formula  symmetry  system  method  remark  transition level ε(1−/0) measured from the VBM [eV]
La2O3 (lanthanum sesquioxide)  P-3m1  N_O defect  ML-r2SCAN with HSE06 band edges  further charges may be stable  2.21
Cs2MnSiGeS6  P21/m  Cs vacancy  ML-HSE  further charges may be stable  0.50
I2OTa  C2/m  Cl_O defect  ML-DD-RSH-CAM  further charges may be stable  1.99
K2NaErF6  Fm-3m  interstitial Er  ML-HSE  further charges may be stable; 4f levels left out  8.31
ZnTe  F-43m  Sc on Zn's site  ML-r2SCAN+rVV10 with HSE06 band edges  further charges may be stable  2.16
CaF5Y  C2/c  Ca_Y defect  ML-r2SCAN with HSE06 band edges  further charges may be stable  2.36
Be2Sn2As3Sb  P63mc  Al on Sn's site  ML-r2SCAN with HSE06 band edges  further charges may be stable  0.02
ZnSiN2 (zinc silicon nitride)  I-42d  N_i defect  ML-HSE  further charges may be stable  2.97
CaP2O6 (calcium metaphosphate)  C2/m  Va_P defect  ML-r2SCAN with HSE06 band edges  further charges may be stable  3.00
LiNbS3  R-3  Va_Nb defect  ML-r2SCAN with HSE06 band edges  further charges may be stable  1.15
AlO6Y3  Cmc2_1  Mg_Al defect  ML-HSE  further charges may be stable  0.77
BaGeO9Si3  P-6c2  Al_Ge defect  ML-r2SCAN with HSE06 band edges  further charges may be stable  1.68
Cd2P4SiTi  I-4  Va_Ti defect  ML-HSE  further charges may be stable  1.38
AgBiP2Se6  R-3  Bi_Ag defect  ML-r2SCAN with HSE06 band edges  further charges may be stable  1.61
AgGaTe2  Cc  Ag on Ga's site  ML-r2SCAN with HSE06 band edges  further charges may be stable  0.05
Ge2S5Sr2  P2_1/c  Li_Sr defect  ML-HSE  further charges may be stable  0.54
InTe (indium(II) telluride)  R3m  O_Te defect  ML-DD-RSH-CAM  further charges may be stable  0.95
ordered Ge0.25Si0.75O2  P3_221  Ga_Ge defect  ML-r2SCAN with HSE06 band edges  further charges may be stable  2.38
pectolite (Ca2HNaO9Si3)  -  Cl_O defect  ML-HSE  further charges may be stable  4.96
RbCdBr3  P63/mmc  Rb vacancy  ML-r2SCAN+rVV10 with HSE06 band edges  further charges may be stable  0.97
BaMg2P2  P-3m1  K on Ba's site  ML-DD-RSH-CAM  further charges may be stable  0.07
GdGeO6Sb  P-31c  B_Ge defect  ML-r2SCAN with HSE06 band edges  further charges may be stable  1.75
Cl9Cs5Nb2S4  Immm  H_i defect  ML-r2SCAN+rVV10 with HSE06 band edges  further charges may be stable  1.33
Zn3BeTe4  P-43m  O on Zn's site  ML-HSE  further charges may be stable  0.88
LiAu(IO3)4  P1  Br on O's site  ML-HSE  further charges may be stable  2.98
NiO5Sn2  Cmcm  Zr_Ni defect  ML-r2SCAN with HSE06 band edges  further charges may be stable  2.98
cadmium silicon diphosphide chalcopyrite  -  P_Cd defect  ML-r2SCAN with HSE06 band edges  further charges may be stable  1.33
Bi2O3 (bismuth sesquioxide)  Pccn  vanadium at the bismuth position  ML-HSE  further charges may be stable  2.83
InAl4Sb5  Imm2  Mg on Al's site  ML-r2SCAN+rVV10 with HSE06 band edges  further charges may be stable  0.02
Ni6GeO8  Fm-3m  interstitial O  ML-HSE  further charges may be stable  3.17
ordered Sr1.5Ca0.5MgPdO5  P2_1/c  H_i defect  ML-HSE  further charges may be stable  2.50
Ca2GeO4  Pnma  Si on Ge's site  ML-HSE  further charges may be stable  5.40